Compound, Space group, System, Theory, Remark, Result
P, #166, isolated Si solute atom, ML-r²SCAN+rVV10, -, impurity solution energy relative to its pure element 0.51 eV
Ga2HfMgN4, #7, -, ML-r2SCAN meta-GGA, -, static dielectric constant κ 10.5
As2Pb2Sn, #166, -, ML-r2SCAN meta-GGA, -, shear modulus μ 25.2 GPa
HoRh(110) on top of NiSi3P4(100), -, -, ML-r²SCAN+rVV10 with HSE06 band edges, this method failed a lab check; 4f levels left out, n-type SBH 0.45 eV
IrSn/4H-SiC(0001) stack, -, -, ML-r2SCAN meta-GGA, -, interfacial energy 1.19 J/m²
monolayer WSSe (Se side down) on Ag(111), -, -, ML-r²SCAN+rVV10, -, rigid work of separation 0.61 J/m²
Al2GeSe (102), #122, -, an ML model of the study of adsorption in HSE06+D4 (starting from r²SCAN's structures), -, "H* adsorption energy ΔE_ads (hybrid DFT, HSE06+D4) -0.23 eV"
Ba3PPt, #14, -, ML-r²SCAN+rVV10, -, predicted energy gap 0.00 eV